Predictions of a model fitted to DFT for materials that may not exist (not simulated directly):

Formula	Theory	Shortest distance across [Å]
K2PdCl6(100) on top of Dy2O3(110)	ML-r²SCAN+rVV10	2.64